Rough figures, taken from calculations and perturbed at random

monoclinic HfO2 (P21/c), Ca on Hf's site next to Sc on Hf's site by approximate HSE06 hybrid DFT (remark: the host may rearrange around Ca_Hf–Sc_Hf(-1); the host may rearrange around Ca_Hf(0)) => E$_{bind}$ (energy cost of separating the pair) for Ca$_{\mathrm{Hf}}^{×}$ + Sc$_{\mathrm{Hf}}$′ ⇌ (Ca$_{\mathrm{Hf}}$-Sc$_{\mathrm{Hf}}$)′ 0.1 eV
wurtzite GaN, complex formed by a missing N atom and O on the N site (VN–ON) by approximate HSE06 hybrid DFT => E$_{bind}$ (energy cost of separating the pair) for O$_{\mathrm{N}}^{•}$ + V$_{\mathrm{N}}^{•}$ ⇌ (O$_{\mathrm{N}}$-V$_{\mathrm{N}}$)$^{••}$ -0.58 eV
cubic MgO (Fm$\bar{3}$m), complex formed by F on the O site and B on the Mg site (FO–BMg) by approximate HSE06 hybrid DFT (remark: B_Mg–F_O can rearrange into a lower defect) => E$_{bind}$ (energy cost of separating the pair) for B$_{\mathrm{Mg}}^{•}$ + F$_{\mathrm{O}}^{•}$ ⇌ (B$_{\mathrm{Mg}}$-F$_{\mathrm{O}}$)$^{••}$ 0.46 eV
2H-MoS2 (P63/mmc), vacancy of S next to a vacancy of S by approximate HSE06 hybrid DFT (remark: v_S–v_S(-3) has its parts in two layers) => E$_{bind}$ (energy cost of separating the pair) for V$_{\mathrm{S}}$′′ + V$_{\mathrm{S}}$′ ⇌ (V$_{\mathrm{S}}$-V$_{\mathrm{S}}$)′′′ -0.26 eV
diamond cubic Si (Fd$\bar{3}$m), complex formed by substitutional Sb and substitutional Au (SbSi–AuSi) by approximate HSE06 hybrid DFT => E$_{bind}$ (energy cost of separating the pair) for neutral pair from neutral constituents 1.11 eV
zinc-blende GaSb, Pt diffusing interstitially, net charge 0 by approximate r2SCAN meta-GGA => energy barrier for three-dimensional migration 0.43 eV
tetragonal O$_{4}$SiZr (I4$_{1}$/amd), complex formed by Al on the Si site and Al on the Si site (AlSi–AlSi) by approximate HSE06 hybrid DFT => E$_{bind}$ (energy cost of separating the pair) for Al$_{\mathrm{Si}}^{×}$ + Al$_{\mathrm{Si}}^{×}$ ⇌ (Al$_{\mathrm{Si}}$-Al$_{\mathrm{Si}}$)$^{×}$ 1.09 eV
CaF2 (Fm-3m), Zn migration by the interstitial mechanism, fluorite-type, charge +2 by approximate r2SCAN meta-GGA => energy barrier for three-dimensional migration 2.66 eV
wurtzite AlN (P6$_{3}$mc), complex formed by Ge on the Al site and Ga on the Al site (GeAl–GaAl) by approximate HSE06 hybrid DFT => E(+/−) - E$_{VBM}$ 4.67 eV
β-Ga2O3 (C2/m), Be on Ga's site next to a vacancy of Ga by approximate HSE06 hybrid DFT (remark: Be_Ga–v_Ga(+1) can rearrange into a lower defect; a lower state of Be_Ga–v_Ga(+1) may be missing; Be_Ga–v_Ga can rearrange into a lower defect; v_Ga(+2) can rearrange into a lower defect; the host may rearrange around v_Ga(+2); v_Ga can rearrange into a lower defect) => E$_{bind}$ (energy cost of separating the pair) for Fermi level at the host's own trapped hole's level 0.05 eV
zincite (OZn), complex formed by a missing Zn atom and Ag on the Zn site (VZn–AgZn) by approximate HSE06 hybrid DFT => E$_{bind}$ (energy cost of separating the pair) for E$_{F}$ = E$_{v}$ + E$_{g}$/2 0.36 eV
hexagonal La$_{2}$O$_{3}$, Fe diffusing interstitially, triply positive, unpaired electrons: 5 by approximate HSE06 hybrid DFT (remark: The lowest form's or the saddle's largest moves, in the smaller cell and then in HSE06, add up to over 0.8 Å, so HSE06's value is less sure) => barrier to migration along the (0 0 1) plane 1.26 eV
argutite (GeO$_{2}$), complex formed by a missing O atom and a missing O atom (VO–VO) by approximate HSE06 hybrid DFT (remark: v_O–v_O(+4) may not be converged) => E(4+/2+) - E$_{VBM}$ 1.41 eV
C (Fd-3m), Be on C's site next to Ge on C's site by approximate HSE06 hybrid DFT => E$_{bind}$ (energy cost of separating the pair) for Be$_{\mathrm{C}}$′′ + Ge$_{\mathrm{C}}^{×}$ ⇌ (Be$_{\mathrm{C}}$-Ge$_{\mathrm{C}}$)′′ -0.75 eV
rhombohedral AlLaO$_{3}$ (R$\bar{3}$c), complex formed by a missing O atom and N on the O site (VO–NO) by approximate HSE06 hybrid DFT (remark: N_O–v_O(+6) may not be converged; N_O–v_O(+5) may not be converged) => E$_{CBM}$ - E(6+/5+) 4.53 eV
α-quartz O$_{2}$Si, complex formed by P on the Si site and Mg on the Si site (PSi–MgSi) by approximate HSE06 hybrid DFT (remark: the host may rearrange around Mg_Si–P_Si(+2); the host may rearrange around Mg_Si–P_Si(+1)) => E(2+/+) - E$_{VBM}$ 1.07 eV
α-Al$_{2}$O$_{3}$ (R$\bar{3}$c), complex formed by a native O interstitial and Y on the Al site (O$_{\mathrm{i}}$–Y$_{\mathrm{Al}}$) by approximate HSE06 hybrid DFT (remark: Y_Al–O_i(-2) is lower with its parts further apart) => E$_{bind}$ (energy cost of separating the pair) for Y$_{\mathrm{Al}}^{×}$ + O$_{\mathrm{i}}$′′ ⇌ (Y$_{\mathrm{Al}}$-O$_{\mathrm{i}}$)′′ 1.14 eV
4H-CSi, complex formed by a missing C atom and Cl on the C site (VC–ClC) by approximate HSE06 hybrid DFT (remark: Cl_C–v_C(+4) may not be converged) => E$_{bind}$ (energy cost of separating the pair) for Cl$_{\mathrm{C}}^{•••}$ + V$_{\mathrm{C}}^{•}$ ⇌ (Cl$_{\mathrm{C}}$-V$_{\mathrm{C}}$)$^{••••}$ -0.22 eV
wurtzite BeO, migration of the Mg$_{\mathrm{Be}}$–V$_{\mathrm{Be}}$ pair, doubly negative by approximate r2SCAN meta-GGA => barrier to migration along the (0 0 1) plane 1.87 eV
zinc-blende CdTe (F$\bar{4}$3m), As on the Te site (AsTe) by approximate HSE06 hybrid DFT (remark: the host may rearrange around As_Te(+1)) => E(+/−) - E$_{VBM}$ 0.25 eV
hafnon (HfO$_{4}$Si), complex formed by Ti on the Hf site and F on the O site (TiHf–FO) by approximate HSE06 hybrid DFT => E$_{bind}$ (energy cost of separating the pair) for F$_{\mathrm{O}}^{•}$ + Ti$_{\mathrm{Hf}}$′ ⇌ (F$_{\mathrm{O}}$-Ti$_{\mathrm{Hf}}$)$^{×}$ 0.81 eV
diamond-cubic Ge, complex formed by substitutional Si and substitutional C (SiGe–CGe) by approximate HSE06 hybrid DFT => E$_{bind}$ (energy cost of separating the pair) for n-type limit, E$_{F}$ = E$_{c}$ -0.09 eV
ZnSe (F-43m), In migration by the vacancy mechanism, zinc-blende, on Zn's site, paired with a vacancy of Zn, charge -1 by approximate HSE06 hybrid DFT => energy barrier for three-dimensional migration 1.58 eV
rutile O$_{2}$Ti, complex formed by Nb on the Ti site and Al on the Ti site (NbTi–AlTi) by approximate HSE06 hybrid DFT (remark: sensitive to the host's soft mode) => E$_{bind}$ (energy cost of separating the pair) for Al$_{\mathrm{Ti}}^{×}$ + Nb$_{\mathrm{Ti}}^{•}$ ⇌ (Al$_{\mathrm{Ti}}$-Nb$_{\mathrm{Ti}}$)$^{•}$ 0.25 eV